Surrogate-model predictions for possibly hypothetical materials (not first-principles results)

Ca3Ga3FeGe3Pt4 (F-43m) was studied in ML-r2SCAN, where its reflectance (633 nm) equals 56.5 %.